Estimated by a model fitted to DFT

crystal	space group	system	method	remark	result
HfO2	Pca21	W migration by the interstitial mechanism, polar orthorhombic, charge +4	surrogate hybrid DFT (HSE06)	-	migration barrier 2.68 eV
sapphire (Al2O3)	-	In_Al-Fe_Al associate	ML-estimated hybrid DFT (HSE06)	-	association energy for Fe_Al⁰ + In_Al⁰ ⇌ (Fe_Al-In_Al)⁰ (positive = bound) 0.07 eV
c-BAs	-	V_B-La_B associate	ML-estimated hybrid DFT (HSE06)	-	association energy for neutral pair from neutral constituents (positive = bound) 1.23 eV
wurtzite ZnO	P63mc	interstitial Li next to interstitial Zn	ML-estimated hybrid DFT (HSE06)	-	association energy for neutral pair from neutral constituents (positive = bound) -0.32 eV
C	Fd-3m	P_C-Cr_C associate	surrogate hybrid DFT (HSE06)	shallow levels aren't counted	(1+/0) charge transition level above the VBM 3.37 eV
AlN	P63mc	Mo migration by the vacancy mechanism, wurtzite, on Al's site, paired with a vacancy of Al, charge 0	ML-estimated DFT (r2SCAN)	-	migration barrier 3.23 eV
zircon (ZrSiO4)	-	La_Zr-B_Si associate	ML-estimated hybrid DFT (HSE06)	-	association energy for B_Si¹⁻ + La_Zr¹⁻ ⇌ (B_Si-La_Zr)²⁻ (positive = bound) -0.08 eV
anatase TiO2	-	Zn_i diffusion, q = 0	ML-estimated hybrid DFT (HSE06)	-	migration barrier 0.87 eV
m-ZrO2	-	V_Zr-Sr_Zr associate	ML-predicted hybrid DFT (HSE06)	-	association energy for Sr_Zr⁰ + V_Zr⁰ ⇌ (Sr_Zr-V_Zr)⁰ (positive = bound) 1.67 eV
zinc-blende AlAs	-	Zr_i diffusion, q = +2	ML-predicted hybrid DFT (HSE06)	-	migration barrier 1.91 eV
4H-SiC	P63mc	Ti_C-In_Si associate	surrogate hybrid DFT (HSE06)	-	association energy for In_Si¹⁻ + Ti_C¹⁺ ⇌ (In_Si-Ti_C)⁰ (positive = bound) 1.02 eV
zinc-blende InP	F-43m	Ga_P-C_P associate	ML-estimated hybrid DFT (HSE06)	shallow levels aren't counted	(1−/2−) charge transition level above the VBM 1.16 eV
β-Si3N4	-	Cr_i-Ge_Si associate	surrogate hybrid DFT (HSE06)	shallow levels aren't counted	(0/1−) charge transition level above the VBM 3.94 eV
bulk 2H-MoS2	-	Lu_i diffusion, q = +3	surrogate DFT (r2SCAN)	-	migration barrier 1.46 eV
diamond-cubic Ge	Fd-3m	Au on Ge's site next to Mg on Ge's site	estimated hybrid DFT (HSE06)	-	association energy for Au_Ge⁰ + Mg_Ge²⁻ ⇌ (Au_Ge-Mg_Ge)²⁻ (positive = bound) 0.79 eV
bulk 2H-WSe2	-	Pd_i diffusion, q = 0	ML-estimated hybrid DFT (HSE06)	-	migration barrier 1.04 eV